Neural-network predictions for real and hypothetical materials

| Compound | Space group | Method | α_direct at λ = 589 nm [per μm] |
|---|---|---|---|
| CdH₂SeBr₂ | Cmc2₁, orthorhombic | ML-r2SCAN+rVV10 shifted to the HSE06 gap | 0.0 |
| SnLaPb₂TlSe₄S | R3m, rhombohedral | ML-r2SCAN shifted to the HSE06 gap | 13.2 |
| InBrCl₄ | C2/c, monoclinic | ML-r2SCAN shifted to the HSE06 gap + SOC | 0.0 |
| Tl₂SiTe₃ | Pnma, orthorhombic | ML-r2SCAN shifted to the HSE06 gap + SOC | 22.3 |
| NiPd₂O₅ | C2/c, monoclinic | ML-r2SCAN+U shifted to the HSE06 gap | 13.9 |
| Cr8B9P3O52 | P21 | ML-r2SCAN+U shifted to the HSE06 gap | 0.0 |
| TcCs₂I₂Br₄ | Cmcm, orthorhombic | ML-r2SCAN+rVV10 shifted to the HSE06 gap | 0.1 |
| AgMnF3 | P213 | ML-r2SCAN shifted to the HSE06 gap | 0.0 |